Q: What does ML-r²SCAN shifted to the HSE06 gap give for Ca₂MgP₂O₈ (P2₁/m)?
A: The birefringence at 589 nm is 0.017.

Q: What does ML-r²SCAN give for Ta₃NbGeMo₃O₄ (R3m)?
A: The Young's modulus is 229 GPa.

Task: estimate the ML-r²SCAN result for RuBi₂O₄F (P4mm).
Answer: largest atomic moment 0.6 μB

Task: estimate the ML-r²SCAN result for W₂LiNa₂RbO₈ (P1).
Answer: estimated least direct gap 5.5 eV

Q: What does ML-r²SCAN+rVV10 give for VFr₂OTe₂ (C2/m)?
A: The distance to the next valence band is 0.36 eV.

Q: What does ML-r²SCAN+rVV10 give for Ti₆O (0001) on top of tetragonal barium titanate (100)?
A: The interface dipole is 0.4 eV.

Task: estimate the ML-r²SCAN result for HfY₄O₈ (C2/m).
Answer: distance to the next valence band 0.05 eV

Task: estimate the ML-r²SCAN+U and HSE06 result for Fe₂SrF₈ (C2).
Answer: largest shear thickness coupling k2 7 %

Task: estimate the ML-r²SCAN result for YLiS₂ (R-3m).
Answer: strongest infrared line 197 cm-1

Q: What does ML-r²SCAN give for GaNbTi₃Hf₂O₁₄ (P-1)?
A: The strongest infrared line's intensity is 3829 km/mol.

Task: estimate the ML-r²SCAN shifted to the HSE06 gap + spin-orbit coupling result for LaK₃Cs₂O₆ (C2/m).
Answer: direct absorption at 589 nm 0 per μm

Task: estimate the ML-r²SCAN+U result for DyOF (F-43m) (at 300 K).
Answer: tunnelling percent of conductivity 2